Output of a DFT surrogate for real and hypothetical materials (not simulated directly)

Crystal & Symmetry & Functional & Total magnetic moment per atom [μB/atom] \\
\hline
BiGe2Te4 & Cmcm & ML-r2SCAN+rVV10 & 0.00 \\
tetragonal ThNaAsO & I4/mmm & ML-r2SCAN & 0.00 \\
tetragonal Nb3AsO10 & P-4 & ML-r2SCAN & 0.00 \\
tetragonal La5OCr4 & I4/m & ML-PBEsol & 0.00 \\
Mg3Ag2Zn3 & P-62m & ML-r2SCAN & 0.00 \\
cubic CuCo2O6 & F-43m & ML-HSE06 & 0.04 \\
La7Pt2Cu2 & Im-3 & ML-r2SCAN & 0.01 \\
hexagonal CaMn3As3 & P63/m & ML-r2SCAN & 0.00 \\
BiCuS2 & C2/m & ML-r2SCAN+D4 & 0.00 \\
monoclinic Zn2SnGeN4 & Pc & ML-r2SCAN+rVV10 & 0.00 \\
TiCu2Sn & I-4m2 & ML-r2SCAN & 0.00 \\
monoclinic Ca2GaGe3 & Cm & ML-r2SCAN & 0.00 \\